Estimates, from a fitted model

# ML-estimated band gap [eV]; ML-estimated Debye temperature [K]
cubic Ge₁.₅Si₁.₅N₄ (Fd3̄m, #227), 4.10, 936
Mn₀.₉₂Pt₀.₀₈Te, 1.20, 192
Ga4GeS7, 3.22, 293
Na₂Cd₀.₀₅Zn₁.₉₅S₃, 3.47, 303
Cu₂PClO₁.₂S₂.₈, 2.80, 285
MgNiO₂, 4.09, 735
monoclinic MnAl₂Br₈ (Pc, #7), 4.88, 135
Ge₈H₇RuClO₂, 2.31, 254
Tl₂SnSiCl₆, 3.28, 123
Cd₀.₂Sb₀.₈Te₀.₀₇In₀.₉₃, 0.26, 179
Rb₂InAgCl₆, 3.41, 184
Rb₂PdS₂, 1.79, 216
orthorhombic LiAl₀.₇₅In₀.₂₅S₂ (Pna2₁, #33), 4.21, 371
SrSe₃, 1.55, 215
W0.99S0.01O3, 2.80, 395
hexagonal In₁.₄Yb₀.₆Te₃ (P6₁, #169), 0.80, 153
Y₁.₂₅Sc₀.₇₅CBr₂, 0.96, 264
fresnoite-type Rb₂V₃O₈, 0.62, 290
CuMo₂S₂O₁₁, 1.97, 351
TcAg2Cl6, 1.86, 162
NaBSbN3, 2.88, 412
BaIn2SiS6 (P1), 3.12, 243
NiCr₂Se₄, 0.63, 262
Ag₂BiCl₄I₅Sn₂, 1.74, 124